# Machine-learning estimates for materials that may not exist (not first-principles results)

Compound	Space group	Theory	Result
trigonal In6Ni11Bi15Sb2	P-3m1	ML-r2SCAN	interband ε2 (0.75 eV) 57
tetragonal La2Ir3PtAl4	P-4m2	ML-r2SCAN	lowest plasmon 14.7 eV
rhombohedral ZnCoSn2O6	R3	ML-HSE06	electronic polarisability 14.0 Å³ per formula unit
orthorhombic SbBi(SO4)2	Amm2	ML-r2SCAN shifted to the HSE06 gap	direct absorption at 589 nm 0.0 per μm